Estimates for ideal, clean interfaces

Formula; Method; Remark; Result
Au(111)–zircon-structured YPO4(100) interface; ML-predicted r2SCAN+rVV10; this method failed a lab check: a work of adhesion's change between two substrates; work of separation (WoS) 0.62 J m-2
Pnma FeB(001) on P63mc MoN(10-10); ML-predicted r2SCAN+rVV10; -; work of interfacial separation 4.02 J m-2